Neural-network predictions.

[ML-DFT-r2SCAN] orthorhombic Ga2O5Zn2 [Cmcm]: incompressibility = 160 GPa
[ML-DFT-r2SCAN] rhombohedral BiC8Hf4Sc6 [R-3]: incompressibility = 134 GPa
[ML-r²SCAN+rVV10] monoclinic C10H11CoNO8 [P2_1]: predicted electronic band gap = 1.6 eV
[ML-r²SCAN+rVV10] monoclinic Al2BeGeN7Nd3 [C2]: κL (avg., isotopically pure, 300 K, r2SCAN-BTE) = 6 W/m-K
[ML-DFT-r2SCAN] tetragonal AlIr6Zn(112) slab [P4/mmm]: r²SCAN adsorption energy of H = -0.6 eV
[ML-DFT-HSE06] MnAuTe4 [P2/m]: predicted electronic band gap = 0.0 eV
[an ML model of an optimally tuned hybrid with spin-orbit coupling] orthorhombic KRbS4Sb2 [Cmcm]: predicted electronic band gap = 1.8 eV
[ML-DFT-r2SCAN] triclinic AuCu6Si [P1]: heat of formation = 0.0 eV atom⁻¹
[ML-r²SCAN+rVV10 with HSE06 band edges] InSe(0001) [P6_3/mmc]/monoclinic Ba3As14(010), lattice match 2: ΔEv (InSe relative to Ba3As14) = -0.3 eV
[ML-DFT-r2SCAN] ReAu5Bi3Sb3As6 [P-3], (20-21) surface: work function = 4.5 eV
[ML-DFT-r2SCAN] RuVO5 [P4/nmm], neutral V vacancy, V-rich: defect formation enthalpy ΔHf = 10.6 eV
[an ML model of a dielectric-dependent hybrid + SOC] interface of AgNb0.5Sb0.5O3 with KTaO3, (001) orientation, at the in-plane lattice constant of La0.5Bi0.5In0.5Lu0.5O3 (remark: this method failed a lab check): ΔEv (AgNb0.5Sb0.5O3 relative to KTaO3) = 0.3 eV